ML estimates for possibly hypothetical materials (not simulated directly):

ML-r2SCAN meta-GGA run on Y3Ir2Mg3 (space group P-62m) finished: estimated band gap = 0.00 eV
ML-r2SCAN meta-GGA run on monoclinic TbFe2CrC (space group C2/c) (remark: 4f levels left out) finished: estimated band gap = 0.00 eV
ML-r²SCAN+U run on orthorhombic Dy3CoO6 (space group Cmc2_1) (remark: 4f levels left out) finished: estimated band gap = 1.70 eV
ML-r²SCAN+U run on orthorhombic Cs2NiSnF8 (space group Cmmm) finished: estimated band gap = 4.68 eV
ML-r2SCAN meta-GGA run on tetragonal Mn2Co2IrBiAl2 (space group P-4m2) finished: estimated band gap = 0.00 eV
ML-r2SCAN meta-GGA run on tetragonal Al2Mg3Au2Ag (space group P-4m2) finished: estimated band gap = 0.00 eV
ML-r²SCAN+rVV10 run on rhombohedral Au3NbTe3Se (space group R3m) finished: estimated band gap = 0.90 eV
ML-r2SCAN meta-GGA run on orthorhombic Ga7Rh4Pt (space group Cmm2) finished: estimated band gap = 0.00 eV
ML-r2SCAN meta-GGA run on orthorhombic Y4Ga3Co12Se25S3 (space group Cmce) finished: estimated band gap = 0.00 eV
ML-r²SCAN+rVV10 run on tetragonal Tl4MnCl6 (space group P4/mnc) finished: estimated band gap = 2.86 eV
ML-r2SCAN meta-GGA run on tetragonal Th3AgIn2 (space group P4/mmm) finished: estimated band gap = 0.00 eV
ML-r2SCAN meta-GGA run on monoclinic BaSrTa2Ga2O10 (space group P2_1) finished: estimated band gap = 4.06 eV
ML-r2SCAN meta-GGA run on monoclinic AgPt5P (space group Pm) finished: estimated band gap = 0.00 eV
ML-r2SCAN meta-GGA run on monoclinic NaSr6In2IrO20 (space group P2_1/c) finished: estimated band gap = 0.63 eV
ML-r2SCAN meta-GGA run on tetragonal ZrSrB9 (space group P4/mmm) finished: estimated band gap = 0.00 eV
ML-r²SCAN+rVV10 run on orthorhombic GaAl4As5 (space group Cmc2_1) finished: estimated band gap = 1.86 eV
ML-r²SCAN+rVV10 run on monoclinic Ru7Bi5 (space group Cm) finished: estimated band gap = 0.00 eV
ML-r2SCAN meta-GGA run on Au3Rh3Al2 (space group Cmcm) finished: estimated band gap = 0.00 eV
ML-r²SCAN+rVV10 run on monoclinic Y6GeTe3S2 (space group C2/m) finished: estimated band gap = 0.00 eV
ML-r²SCAN+U+rVV10 run on Mg2V4MoO15 (space group C2/m) finished: estimated band gap = 2.59 eV
ML-r2SCAN meta-GGA run on orthorhombic Pd2AuIn2 (space group Cmc2_1) finished: estimated band gap = 0.00 eV
ML-r²SCAN+rVV10 run on tetragonal Ca4GeSe5 (space group I4) finished: estimated band gap = 2.34 eV
ML-r²SCAN+rVV10 run on triclinic RuSnSi2As5 (space group P-1) finished: estimated band gap = 0.00 eV
ML-r2SCAN meta-GGA run on monoclinic Fr2HPO4 (space group P2_1) finished: estimated band gap = 4.71 eV